Every entry in this file is a machine-learned estimate of what the listed functional would return, not a calculated or measured result. Some random noise has been added.

Estimated solute segregation energy (energy with the dopant at its preferred interface site less that with it in the semiconductor) for the F_i defect where Cr$_{3}$Ge meets SiGe(100) (remark: an idealized interface) (estimated r²SCAN): -1.60 eV.
Density functional theory with estimated r²SCAN puts the segregation energy per atom (most stable interface position minus a position inside the semiconductor) for interstitial Cu at the interface that Si(110) forms with Nb$_{3}$Sn (remark: an idealized interface) at -1.54 eV.
Method: estimated r²SCAN; property: interfacial segregation energy; structure: N at an interstitial site at an interface site in the Au (fcc)/Si(110) stack (remark: an idealized interface); value: about -1.78 eV.
For a single Al interstitial at the buried interface of Nb$_{3}$Ge-covered Si(100) (remark: an idealized interface), the dopant segregation energy (positive if the dopant prefers the semiconductor interior to every interface site) at the estimated r²SCAN level of theory is about -2.54 eV.
The segregation energy (minimum dopant energy over interface sites minus its energy within the semiconductor) for substitutional Sb at the buried interface of V$_{5}$Si$_{3}$-covered Ge(100) (remark: an idealized interface), according to estimated r²SCAN, is -1.3 eV.
The solute segregation energy (energy with the dopant at its preferred interface site less that with it in the semiconductor) that estimated r²SCAN assigns to WNi$_{4}$ (relaxed from COD 1523560) on Si(111) with the Ag interstitial at the interface (remark: an idealized interface) is -2.00 eV.
With estimated r²SCAN, the segregation energy for Nb at an interstitial site at the interface between a-ScTaO$_{4}$ and Si(100) (remark: an idealized interface; a learned potential made the glass) is about -0.2 eV.
Estimated r²SCAN puts the interfacial segregation energy for the S interstitial at the interface that Ge(100) forms with LaSi$_{2}$ (remark: an idealized interface) at about -3.5 eV.
For the NiGe/Si(111) interface with Na at an interstitial site (remark: an idealized interface), we find the estimated r²SCAN bulk-to-interface transfer energy (dopant energy at the best interface site minus that in the semiconductor) to be -1.2 eV.
Method: estimated r²SCAN; property: segregation energy (minimum dopant energy over interface sites minus its energy within the semiconductor); structure: Pd at an interstitial site at the Si(110) face beneath a layer of Er (hcp) (remark: an idealized interface); value: -2.3 eV.
